# Predictions of a model fitted to DFT for possibly hypothetical materials (not simulated directly)

- AsSe2 (C2), F on Se's site: ML-DFT-HSE06 (remark: further charges may be stable) transition level above valence band (+1/0) 1.01 eV